## Ba3(BO3)P in P63/mmc, La on Ba's site
ML-r²SCAN with HSE06 band edges results
remark: further charges may be stable
(+1/0) CTL above the VBM: 2.22 eV